## VCu₄TeO₁₀ (C2/m)
ML-r²SCAN+U results
remark: without LO-TO splitting
highest zone-center phonon: 824 cm⁻¹

## Hf₅Ga₃Cu₄Si₃ (01-18) surface (R-3m)
ML-DFT-r2SCAN results
surface energy: 1.85 J/m²

## V₄WRh (C2/m)
ML-DFT-r2SCAN results
bulk modulus: 237 GPa

## PdCu₃/zinc sulfide (001) Schottky junction
ML-r²SCAN with HSE06 band edges results
remark: this method failed a lab check
electron barrier: 1.55 eV